Surrogate-model predictions for materials that may not exist (not first-principles results)

With ML-r²SCAN, we obtain for Au with Pb in solid solution (900 K) a ΔG_seg (bulk → GB) of -0.44 eV.
Calculations on the CaF2(111)/CaGeN2(001) interface with ML-r²SCAN+rVV10 with HSE06 band edges yield a ΔE_v (film relative to the substrate) of -4.57 eV.
With ML-r²SCAN, we obtain for MgBe7Te8 (P1) an E_f of -0.51 eV atom⁻¹.
With ML-HSE06, we obtain for Ca4GeBi (C2/c) a predicted bandgap energy of 0.00 eV.
Calculations on Co4Ga13 (C2/m) with ML-r²SCAN yield a G-modulus of 57 GPa.
With ML-HSE06, we obtain for Rb2SrUSe4 (P2/m) a predicted bandgap energy of 2.19 eV.
Calculations on In0.9375Ga0.0625As0.75P0.25/In0.25Al0.75As on InP(001) with ML-HSE06 + SOC (remark: this method failed a lab check) yield a ΔE_c (second layer relative to the first layer) of 0.88 eV.
With ML-r²SCAN with HSE06 band edges, we obtain for an interstitial H atom (H_i) in Ba3Nb2O2(PO4)4 (P-1) (remark: further charges may be stable) a donor level (+/0) above E_v of 3.51 eV.
Calculations on amorphous Dy0.8Hf0.2O1.6 on InGaAs2 with ML-r²SCAN with hybrid band edges, after melting in r²SCAN (remark: this method failed a lab check; 4f levels left out) yield a ΔE_c (insulator relative to the semiconductor) of 2.63 eV.
Calculations on largely disordered Zn3Ir/a-HfO2, with 7 interfacial O atoms per nm² with ML-r²SCAN (remark: a learned potential made the glass) yield an ideal work of separation with unrelaxed surfaces of 3.33 J/m^2.
Calculations on Cs2LiBiGe3 (P21/m) with ML-r²SCAN yield a r2SCAN-BTE orientationally averaged lattice thermal conductivity at 300 K in the isotopically pure limit of 0.38 W/(m K).
With ML-r²SCAN+rVV10 with HSE06 band edges, we obtain for P63/mmc Mg(10-11) on Pn-3m SiC2N4(110) (remark: this method failed a lab check) a Schottky barrier Φ_n of 2.42 eV.